| Formula | Space group | Method | Remark | Result |
|---|---|---|---|---|
| CoIrO3 | P-42_1m | ML-r2SCAN+U | - | reflectance (450 nm) 20.4 % |
| Cs2TlSb | P21/m | ML-r2SCAN + SOC | - | valence spin splitting coefficient α 0.0000 eV Å |
| Ru3Ni12Sn | P4/mmm | ML-DFT (r2SCAN) | - | net moment 0.793 μB/atom |
| film of bcc W(110) on tetragonal MgSiAs2(100) | - | ML-r2SCAN+rVV10 with HSE06 band edges | this method failed a lab check | hole barrier 0.85 eV |
| orthorhombic YGe3(001) deposited on monoclinic Ba2Bi2O5(10-1) | - | ML-r2SCAN+rVV10 | - | interface dipole 1.66 eV |
| Sr3Si2O7 | Ima2 | ML-DFT (r2SCAN) | - | estimated least direct gap slope with log volume -4.69 eV |
| Sr3As2O | P4/mbm | ML-r2SCAN+rVV10 | - | distance to the next valence band 0.003 eV |
| ordered Mg0.5Zn0.5NiF4 | Cmmm | ML-r2SCAN+U | - | mean sound speed 3.57 km/s |